Machine-learning estimates, not calculations

| Formula | Symmetry | Case | Theory | Result |
|---|---|---|---|---|
| InGaZnO4 | P2/m | Zr_In-H_i pair, an ordered alloy | estimated HSE06 | binding energy (positive if they attract) (between neutral defects) -0.15 eV |
| wurtzite AlN | - | nearest-neighbour configuration of Ag occupying one Al site and one Zn atom in place of a host Al atom | ML-estimated HSE06 | binding energy (positive if they attract) (Ag_Al(-2) + Zn_Al(-1) → Ag_Al–Zn_Al(-3)) -1.01 eV |